These calculated values have been blurred a little, so none is exact

[approximate DFT-HSE06] HfO4Zr in Pc, no. 7, complex formed by gallium substituting for hafnium and lanthanum substituting for zirconium, an ordered alloy (remark: some electrons of Ga_Hf–La_Zr(-4) may be the host's own; the host may rearrange around Ga_Hf–La_Zr(-4); some electrons of Ga_Hf(-3) may be the host's own; the host may rearrange around Ga_Hf(-3)): complex binding energy (Ga_Hf³⁻ + La_Zr⁻ ⇌ (Ga_Hf-La_Zr)⁴⁻, > 0 is attractive) = -0.25 eV
[approximate DFT-HSE06] wurtzite AlN in P63mc, Be on Al's site next to C on N's site: complex binding energy (Be_Al⁰ + C_N⁰ ⇌ (Be_Al-C_N)⁰, > 0 is attractive) = 0.6 eV
[approximate DFT-HSE06] ferroelectric orthorhombic HfO2, complex formed by aluminum substituting for hafnium and titanium substituting for hafnium (remark: Al_Hf–Ti_Hf(-8) may not be converged; some electrons of Al_Hf–Ti_Hf(-8) may be the host's own): complex binding energy (Al_Hf⁻ + Ti_Hf²⁻ + 5 e⁻ ⇌ (Al_Hf-Ti_Hf)⁸⁻, > 0 is attractive) = -0.03 eV
[approximate DFT-HSE06] 4H-CSi, complex formed by beryllium substituting for silicon and titanium substituting for silicon: complex binding energy (Be_Si²⁻ + Ti_Si⁰ ⇌ (Be_Si-Ti_Si)²⁻, > 0 is attractive) = 0.65 eV
[approximate DFT-HSE06] hexagonal GaN, complex formed by cadmium substituting for gallium and zinc substituting for gallium: complex binding energy (Cd_Ga⁻ + Zn_Ga⁻ ⇌ (Cd_Ga-Zn_Ga)²⁻, > 0 is attractive) = -0.45 eV
[approximate DFT-HSE06] diamond cubic Si in Fd-3m, no. 227, complex formed by aluminum at a substitutional site and germanium at a substitutional site: complex binding energy (neutral defects, > 0 is attractive) = 0.16 eV
[approximate DFT-HSE06] CuAu-I ordered As2GaIn, complex formed by silicon substituting for gallium and a vacancy on the gallium sublattice, an ordered alloy (remark: Si_Ga–v_Ga(-2) can rearrange into a lower defect; Si_Ga–v_Ga can rearrange into a lower defect; v_Ga can rearrange into a lower defect): complex binding energy (Si_Ga⁺ + V_Ga³⁻ ⇌ (Si_Ga-V_Ga)²⁻, > 0 is attractive) = 0.64 eV
[approximate DFT-HSE06] Cu2O in Pn-3m, no. 224, complex formed by magnesium substituting for copper and a vacancy on the copper sublattice (remark: the host may rearrange around v_Cu(0)): complex binding energy (neutral defects, > 0 is attractive) = 3.55 eV